# A fitted model's guesses

NbN (100) contact to 1L WSSe (S side down) by ML-r²SCAN+rVV10 -> ideal work of separation (unrelaxed) 1.13 J m⁻²
NbS2 contact to 1L MoSSe (S side down) by ML-r²SCAN+rVV10 -> ideal work of separation (unrelaxed) 0.34 J m⁻²
TiSe2 contact to 1L h-BN by ML-r²SCAN+rVV10 -> ideal work of separation (unrelaxed) 0.26 J m⁻²
PtTe2 contact to 1L h-BN by ML-r²SCAN+rVV10 -> ideal work of separation (unrelaxed) 0.25 J m⁻²
Pt (110) contact to 1L BiOBr by ML-r²SCAN+rVV10 -> ideal work of separation (unrelaxed) 0.72 J m⁻²
Nb (110) contact to 1L MoSSe (S side down) by ML-r²SCAN+rVV10 -> ideal work of separation (unrelaxed) 2.16 J m⁻²
Co (0001) contact to 1L PbI2 by ML-r²SCAN+rVV10 -> ideal work of separation (unrelaxed) 0.59 J m⁻²
Fe (110) contact to 1L ZrSe2 by ML-r²SCAN+rVV10 -> ideal work of separation (unrelaxed) 1.62 J m⁻²